Machine-learning estimates, not calculations

{"compound": "ZnTe", "space_group": "F-43m", "system": "Cu migration by the interstitial mechanism, zinc-blende, charge +2", "method": "ML-predicted r2SCAN", "kinetic barrier to long-range diffusion [eV]": 0.41}
{"compound": "Si3N4", "system": "Ge in interstitial configuration with charge +4, β-phase", "method": "ML-predicted HSE06", "activation energy for migration [eV]": 0.42}
{"compound": "TiO2", "space_group": "P42/mnm", "system": "Ag migration by the interstitial mechanism, rutile, charge +3", "method": "ML-predicted HSE06", "rate-limiting migration barrier [eV]": 0.76}
{"compound": "wurtzite AlN", "system": "C_N-V_N pair in the -2 charge state", "method": "surrogate r2SCAN", "activation energy for migration [eV]": 4.73}
{"compound": "ZnS", "system": "interstitial Pd atom carrying total charge +2, zinc-blende", "method": "ML-r2SCAN", "diffusion barrier [eV]": 0.77}
{"compound": "SiC", "space_group": "P63mc", "system": "vacancy-mediated Sn_C (V_C partner) in the -1 charge state, 4H", "method": "ML-HSE06", "migration barrier [eV]": 5.16}
{"compound": "GaN", "space_group": "P63mc", "system": "Ag_Ga–V_Ga pair in the -5 charge state, wurtzite", "method": "ML-predicted r2SCAN", "long-range migration barrier [eV]": 2.08}
{"compound": "bulk 2H-WS2", "system": "Sn_int, q = 0", "method": "ML-predicted r2SCAN", "migration barrier [eV]": 1.19}
{"compound": "β-Ga2O3", "system": "Bi in interstitial configuration, q = +1", "method": "ML-estimated r2SCAN", "hopping barrier for long-range diffusion [eV]": 0.88}
{"compound": "SiO2", "space_group": "P3221", "system": "interstitial H with charge -1, α-quartz", "method": "ML-predicted r2SCAN", "energy barrier for diffusion (excluding formation) [eV]": 0.74}
{"compound": "bcc W", "system": "B_W–V_W complex", "method": "surrogate r2SCAN", "kinetic barrier to long-range diffusion [eV]": 1.83}
{"compound": "Si", "space_group": "Fd-3m", "system": "Ru migration by the interstitial mechanism, diamond-cubic, charge +1", "method": "ML-HSE06", "kinetic barrier to long-range diffusion [eV]": 1.01}
{"compound": "ZnO", "space_group": "P63mc", "system": "N migration by the vacancy mechanism, wurtzite, on O's site, paired with a vacancy of O, charge -1", "method": "ML-r2SCAN", "hopping barrier for long-range diffusion [eV]": 2.71}
{"compound": "InP", "system": "Cl_P–V_P pair in charge state +1, zinc-blende", "method": "ML-predicted HSE06", "migration barrier [eV]": 2.29}
{"compound": "rhombohedral LiTaO3", "system": "interstitial vanadium diffusion, neutral", "method": "estimated HSE06 hybrid DFT", "migration barrier [eV]": 1.35}
{"compound": "Cu2O", "system": "Ta on interstitial sites in charge state +1, cuprite", "method": "surrogate r2SCAN", "migration energy [eV]": 0.81}
{"compound": "tetragonal ZrO2", "system": "Ga interstitial with charge +3", "method": "ML-predicted r2SCAN", "activation energy for migration [eV]": 1.99}
{"compound": "CdTe", "space_group": "F-43m", "system": "mobile interstitial Mn, q = +1, zinc-blende", "method": "ML-HSE06", "migration barrier [eV]": 0.46}
{"compound": "CaF2", "space_group": "Fm-3m", "system": "diffusing In interstitials in the +1 charge state, fluorite-type", "method": "estimated r2SCAN", "kinetic barrier to long-range diffusion [eV]": 1.19}
{"compound": "Al2O3", "space_group": "R-3c", "system": "interstitial Re diffusion, corundum, charge +2", "method": "ML-estimated HSE06", "migration barrier [eV]": 3.38}
{"compound": "SnO", "space_group": "P4/nmm", "system": "Zr migration by the interstitial mechanism, tetragonal, charge +2", "method": "surrogate HSE06", "long-range migration barrier [eV]": 1.16}
{"compound": "orthorhombic Si2N2O", "system": "Fe in interstitial configuration with charge +1", "method": "ML-estimated HSE06", "rate-limiting migration barrier [eV]": 0.47}
{"compound": "GeO2", "space_group": "P42/mnm", "system": "migration of interstitial sulfur, rutile, charge -2", "method": "ML-predicted r2SCAN", "migration barrier [eV]": 0.64}
{"compound": "Y3Al5O12", "system": "interstitial Ta atoms in the +2 charge state, garnet", "method": "ML-estimated HSE06", "migration barrier [eV]": 1.27}